Machine-learning estimates, not calculations

anatase TiO2, Ti vacancy and a single S atom replacing O side by side | surrogate HSE06 (remark: shallow levels aren't counted) | +3/+2 level below the conduction band minimum 1.6 eV
4H-SiC, Mn at an interstitial site and a single Be atom replacing Si side by side | estimated HSE06 (remark: shallow levels aren't counted) | 0/-1 transition level relative to the CBM (downward) 1.19 eV
crystalline InGaZnO4, with Ga and Zn ordered in rows, complex of Fe at a site normally held by In and substitutional P on the Ga site at nearest-neighbour separation | estimated HSE06 (remark: shallow levels aren't counted) | +2/+1 level below the conduction band minimum 1.09 eV
α-Al2O3, Fe_i defect in the first coordination shell of a single O interstitial | ML-estimated HSE06 (remark: shallow levels aren't counted) | 0/-1 thermodynamic level below the CBM 3.68 eV
β-Ga2O3, C_Ga-N_O pair | surrogate HSE06 (remark: shallow levels aren't counted) | transition level below conduction band (+5/+4) 3.58 eV
2H-MoS2 in P63/mmc, single Cl atom replacing S next to C at an interstitial site | estimated HSE06 (remark: shallow levels aren't counted) | E_C − ε(0/-1) 0.46 eV
rhombohedral LaAlO3 in R-3c, Ca on La's site next to interstitial Be | ML-estimated HSE06 (remark: shallow levels aren't counted) | +1/-1 thermodynamic level below the CBM 0.37 eV
bixbyite In2O3, barium atom occupying an indium site paired with a Ta_In substitution | ML-predicted HSE06 (remark: shallow levels aren't counted) | depth of the +2/+1 level below the CBM 2.37 eV
monoclinic HfO2 in P21/c, Mg at a Hf site beside substitutional B on the Hf sublattice | ML-estimated HSE06 (remark: shallow levels aren't counted) | charge transition level (-3/-4) below the conduction band minimum 0.05 eV
zinc-blende BAs, Be on B's site next to Ga on B's site | ML-HSE06 (remark: shallow levels aren't counted) | transition level below conduction band (0/-1) 1.69 eV
w-AlN, Mn_Al-N_i complex | ML-estimated HSE06 (remark: shallow levels aren't counted) | transition level below conduction band (+1/0) 3.97 eV
sinoite (Si2N2O), Re-on-Si substitution and Li at an interstitial site on neighbouring sites | ML-estimated HSE06 (remark: shallow levels aren't counted) | ε(-1/-2) measured down from the conduction band edge 1.11 eV
α-quartz SiO2, rhenium in place of one silicon atom paired with substitutional strontium on the silicon sublattice | estimated HSE06 (remark: shallow levels aren't counted) | E_C − ε(-1/-2) 1.71 eV
B4 ZnO, C on Zn's site next to N on O's site | surrogate HSE06 (remark: shallow levels aren't counted) | energy of the +5/+4 transition below the conduction band bottom 2.29 eV
wurtzite GaN, Y-on-Ga substitution with one Be atom in place of a host Ga atom as its nearest neighbour | ML-estimated HSE06 (remark: shallow levels aren't counted) | CBM-referenced depth of ε(0/-1) 2.63 eV
CuAu-type InGaAs2, one Cu atom in place of a host Ga atom in the first coordination shell of substitutional P on the As site, an ordered alloy | ML-predicted HSE06 (remark: shallow levels aren't counted) | E_C − ε(0/-1) 0.51 eV
alpha-SnO, complex of Re in place of one Sn atom and Si in place of one O atom | ML-estimated HSE06 (remark: shallow levels aren't counted) | depth of the +2/+1 level below the CBM 0.25 eV
β-Si3N4, Ge-on-Si substitution adjacent to a single Fe atom replacing Si | ML-HSE06 (remark: shallow levels aren't counted) | transition level below conduction band (0/-1) 4.57 eV